Machine-learning estimates, not calculations

At the ML-predicted HSE06 level, the Na_Si–Br_O complex in quartz (SiO2) in P3221, #154 (remark: shallow levels aren't counted) shows a (2+/1+) defect level above the top of the valence band of 0.65 eV. According to ML-estimated HSE06, In on Hf's site next to interstitial vanadium (V, which isn't a vacancy) in monoclinic HfO2 in P21/c has a complex binding energy (Fermi level at the host's own trapped hole's level, energy released on pairing) of 0.41 eV. According to estimated HSE06, the Li_Al–Be_Al complex in alpha-Al2O3 in R-3c, #167 has a complex binding energy (Be_Al^1- + Li_Al^0 → (Be_Al-Li_Al)^1-, energy released on pairing) of 0.8 eV. According to ML-HSE06, the W_Ti–C_O complex in anatase TiO2 in I41/amd, #141 has a complex binding energy (Fermi level in the middle of the gap, energy released on pairing) of -1.07 eV. According to estimated HSE06, the Y_Ga–As_Ga complex in wurtzite GaN in P63mc, #186 has a complex binding energy (Fermi level at the conduction band minimum, energy released on pairing) of 0.34 eV. At the ML-estimated HSE06 level, the Cu_i–Cu_i complex in diamond cubic Si in Fd-3m, #227 shows a complex binding energy (Fermi level at the conduction band minimum, energy released on pairing) of 0.63 eV. According to surrogate HSE06, B on Al's site next to Se on N's site in wurtzite AlN in P63mc has a complex binding energy (B_Al^1+ + Se_N^3+ → (B_Al-Se_N)^4+, energy released on pairing) of 1.06 eV. At the ML-predicted HSE06 level, the C_i–O_C complex in diamond (C) (remark: shallow levels aren't counted) shows a (1+/0) defect level above the top of the valence band of 1.33 eV.